ML-r²SCAN+rVV10 gives the (2-1-13) surface of Sc3InTe6 in R3 an E_surf of 0.5 J m-2.
ML-r2SCAN gives a (0001) slab of rhombohedral LaTlSn3Se5 in R3m an E_surf of 0.1 J m-2.
ML-r2SCAN gives a (001) slab of hexagonal SrCaPd4In2 in P-6m2 an E_surf of 0.8 J m-2.
ML-r2SCAN gives a (0001) slab of hexagonal Ba5Ni2 in P6_3/mmc an E_surf of 0.3 J m-2.